# Neural-network predictions (not simulated directly)

- Ag2Cu(NO3)4 [P-1]: ML-r²SCAN E$_{form}$ -0.34 eV per atom
- BaAlCrO$_4$ [P$\bar{6}$m2]: ML-r²SCAN E$_{form}$ -2.91 eV per atom
- Ag$_8$Ga$_2$As$_2$S$_3$ [I$\bar{4}$2d]: ML-r²SCAN E$_{form}$ -0.14 eV per atom
- Ta$_3$VP$_2$O$_{15}$ [P4/n]: ML-r²SCAN E$_{form}$ -2.75 eV per atom
- thallium metaborate (TlBO$_2$) [R$\bar{3}$c]: ML-r²SCAN E$_{form}$ -1.91 eV per atom
- Rb3TaSiTe3Se2 [I-4]: ML-r²SCAN+rVV10 E$_{form}$ -0.90 eV per atom
- RbLaBi$_4$O$_8$ [Pban]: ML-HSE E$_{form}$ -1.59 eV per atom
- GdI3 [P63/mmc]: ML-r²SCAN+rVV10 E$_{form}$ -1.52 eV per atom